Estimates, from a fitted model

For each compound: ML-estimated ΔH_f [eV atom⁻¹]; ML-estimated atomic volume [Å³]; ML-estimated bulk modulus [GPa]
Cr2H2S7 | -0.44 18.20 22
LiPO2F2 | -2.76 13.08 18
GdH12I3O6 (space group P2/c, monoclinic) | -1.18 14.19 18
yttrium zinc oxide (Y2Zn2O5) | -2.97 13.22 140
P3W5 (space group I4/mcm, tetragonal) | -0.28 14.28 280
BAg | 0.19 12.20 120
beryllium arsenide (BeAs) | -0.25 14.75 90
cobalt tin oxide (CoSnO3) | -1.69 11.24 180
Fe2Te3O8 | -1.30 14.77 41
Eu4CO4 | -2.70 16.72 90
KH2Cl3 (space group P212121, orthorhombic) | -1.26 22.4 11
copper thallium telluride (Cu0.85Tl0.15Te) | -0.15 24.3 43
Sr8Ga6Ir2SO24 | -2.46 13.29 120
Zn-Cr compound Zn12Cr | -0.05 14.82 90
GeCu (space group P213, cubic) | 0.00 14.94 100
Rb3OF | -1.85 25.3 25
calcium yttrium fluoride (Ca0.87Y0.13F2.15) | -4.26 13.18 80
Al2C3N6 | -0.45 11.48 80
HoPS4 | -1.21 22.7 46
iron nickel boride (Fe2.55Ni0.45B) | -0.21 9.76 190
calcium aluminum sulfide (Ca3Al2S6) | -1.93 23.0 46
SbPtI | -0.38 28.7 39
aluminum cadmium antimonide (Al3Cd6Sb7) | -0.13 28.2 46
Zn-Ga compound ZnGa | -0.06 16.91 68